an amorphous SiO2/HfO2 gate stack with 50% Ag–50% V oxide dipole layer was studied in ML-r²SCAN (remark: a learned potential made the glass; this method failed a lab check; the HfO2 is largely crystalline), where its change in threshold voltage equals -0.616 V.
The (11-2) surface plane of AlTeSe (space group #14) was studied in ML-r²SCAN+rVV10, where its VBM depth below vacuum equals 5.38 eV.